Estimated by a model fitted to DFT

film of Sr(111) on tetragonal zirconia-structured HfO2(101) by surrogate r2SCAN+rVV10 (remark: this method failed a lab check: a work of adhesion's change between two substrates) -> work of separation 0.9 J/m2
KMgH3(100) on SiS2(010) by surrogate r2SCAN+rVV10 -> work of separation 0.16 J/m2
film of V(110) on Mo2N(101) by surrogate r2SCAN+rVV10 (remark: this method has passed no lab check, and failed one on pairs that react) -> work of separation 5.71 J/m2
TiGe2(111) on Cu2MgSiS4(010) by surrogate r2SCAN+rVV10 (remark: this method failed a lab check: work of separation) -> work of separation 0.46 J/m2
TiN(100) on ThN(100) by surrogate r2SCAN+rVV10 -> work of separation 1.44 J/m2
BiSe2(100) on PbClF(001) by surrogate r2SCAN+rVV10 -> work of separation 0.24 J/m2
Ni3N(10-11) on TiSb2(110) by surrogate r2SCAN+rVV10 -> work of separation 3.32 J/m2
AlB2(0001) on Be(0001) by surrogate r2SCAN+rVV10 -> work of separation 2.75 J/m2